ML estimates (not calculations)

At the ML-HSE06 with spin-orbit coupling where it matters, averaged at 300 K, over all directions level, BeS in No. 115 shows an average effective mass of holes with the HSE06 hybrid functional of 0.7 m₀.
At the ML-r2SCAN+U level, ScFeCu$_{2}$Bi$_{2}$O$_{7}$ in No. 6 (remark: without LO-TO splitting) shows an ω$_{max}$(Γ) of 656 cm^-1.
At the ML-r2SCAN+rVV10 with HSE06 band edges level, the Os(0001)/matlockite-type LaOBr(001) interface shows an n-type SBH of 1.7 eV.
According to ML-HSE06 on a learned potential's paths, Mg migration by the vacancy mechanism in YMg3AsP2 in P-3m1 (charge: 3, path: the easiest) has a migration energy ΔE$_{m}$ of 0.8 eV.